Values estimated by a neural network for materials that may not exist (not first-principles results).

Calculations on a largely disordered Bi$_{3}$Y/a-SiO$_{2}$ stack with ML-r2SCAN (remark: a learned potential made the glass; this method failed a lab check) yield an effective work function of 3.78 eV.
With an ML model of a dielectric-dependent hybrid with spin–orbit coupling, we obtain for La0.5Y0.5Al0.5In0.5O3/LaScO3 on NdGaO3(001) (remark: this method failed a lab check) an electron barrier from the first layer into the second of -0.03 eV.
With ML-r2SCAN, we obtain for the Cu(Be) alloy at 750 K a free energy of segregation to grain boundaries of -0.40 eV.
With an ML model of a dielectric-dependent hybrid with spin–orbit coupling, we obtain for the lead titanate/Sr$_{0.5}$Pb$_{0.5}$Sn$_{0.5}$Ti$_{0.5}$O$_{3}$ heterojunction grown on K$_{0.5}$Ag$_{0.5}$TaO$_{3}$(001) (remark: this method failed a lab check) an electron barrier from the first layer into the second of 1.13 eV.